Estimates, from a fitted model

In the praseodymium thulium oxide PrTmO₃, ML-estimated transverse sound velocity is 3085 m/s.
the titanium cobalt arsenide TiCoAs (room temperature) — ML-estimated transverse sound speed: 3.49 km/s